# Values estimated by a neural network (not simulated directly)

According to ML-r2SCAN+rVV10, the (102̄) surface plane of sodium yttrium scandium sulfide Na₃Y₂ScS₆ in C2/m (from the bulk band edges) has a VBM depth below vacuum of 5.42 eV.
At the ML-r2SCAN meta-GGA level, amorphous S79Sc21 oxide (remark: a learned potential made the glass) shows a predicted E_gap (incl. tail states) of 4.08 eV.
At the ML-r2SCAN meta-GGA level, Sm₂GeO₅ in C2/c shows a conduction-band effective mass of 0.49 m₀.
At the ML-r2SCAN+U level, La₆Nd₂Ga₄Fe₆O₂₇ in P1̄ (remark: 4f levels left out) shows a predicted band gap E_g of 2.61 eV.
According to ML-r2SCAN meta-GGA, the (110) surface of Ca2Al4Zn8Ga2Ni3 in Amm2 has a surface energy of 1.20 J m⁻².
At the ML-r2SCAN+rVV10 level, C13H15FN2O2 in C2/c shows a valence-band hole effective mass of 9.6 m₀.
According to ML-r2SCAN with HSE06 band edges, magnesium on the barium site (MgBa) in barium magnesium tantalum oxide Ba₃MgTa₂O₉ in P3̄m1 (in the growth that favours it most) (remark: further charges may be stable) has a formation energy with the Fermi level at midgap of 1.79 eV.
According to ML-r2SCAN on a learned potential's paths, silicon vacancy migration in Li₄Ba₃Si₂N₆ in C2/m (ion charge: 2, path: the easiest) has a migration barrier E_m of 2.16 eV.